Estimated by a model fitted to DFT

- cubic TaC(100) on defect chalcopyrite ZnIn2Te4(001): surrogate r2SCAN+rVV10 (remark: this method failed a lab check: work of separation) work of interfacial separation 1.1 J m⁻²
- Fm-3m ThP(100) on Fm-3m Ag(111): surrogate r2SCAN+rVV10 work of interfacial separation 1.61 J m⁻²
- cubic Ir(100) on orthorhombic HfSi2(021): surrogate r2SCAN+rVV10 work of interfacial separation 5.2 J m⁻²
- I4/mmm NbPd3(101) on C2/c Nb2O5(100): surrogate r2SCAN+rVV10 (remark: this method failed a lab check: work of separation) work of interfacial separation 2.75 J m⁻²
- hexagonal PbI2(0001) on cubic SrTiO3(110): surrogate r2SCAN+rVV10 work of interfacial separation 0.27 J m⁻²
- rhombohedral B6As(10-11) on orthorhombic Rh2S3(001): surrogate r2SCAN+rVV10 work of interfacial separation 3.13 J m⁻²
- MgCu2-type HfMo2(111) on tetragonal CrO2(101): surrogate r2SCAN+rVV10 work of interfacial separation 4.4 J m⁻²
- orthorhombic ScGe2(010) on orthorhombic GeSe(100): surrogate r2SCAN+rVV10 (remark: this method failed a lab check: work of separation) work of interfacial separation 1.47 J m⁻²
- CaCu5-type YCo5(11-21) on hexagonal Mg(10-10): surrogate r2SCAN+rVV10 work of interfacial separation 2.64 J m⁻²
- P213 OsSi(100) on Cmc21 Ag2GeS3(100): surrogate r2SCAN+rVV10 work of interfacial separation 1.92 J m⁻²
- Pm-3n V3Ge(100) on Fm-3m NiO(100): surrogate r2SCAN+rVV10 (remark: this method failed a lab check: work of separation) work of interfacial separation 1.7 J m⁻²
- Mo2N(101) with a Co(0001) overlayer: surrogate r2SCAN+rVV10 (remark: this method has passed no lab check, and failed one on pairs that react) work of separation (WoS) 3.63 J m⁻²
- 3C-Ag(100) on hexagonal LaZn5(10-10): surrogate r2SCAN+rVV10 work of interfacial separation 2.08 J m⁻²
- orthorhombic KAuO2(010) on cubic NaCl(110): surrogate r2SCAN+rVV10 work of interfacial separation 0.24 J m⁻²
- Fm-3m Pb(111) on I4/m Nb5Se4(110): surrogate r2SCAN+rVV10 work of interfacial separation 0.83 J m⁻²
- cubic MgPd(110) on hexagonal Pd2Ge(11-21): surrogate r2SCAN+rVV10 work of interfacial separation 2.49 J m⁻²